1. Sc$_5$Si$_3$ on AlGaN$_2$(10$\bar{1}$0): ML-r2SCAN with HSE06 band edges (remark: this method failed a lab check) electron barrier 1.53 eV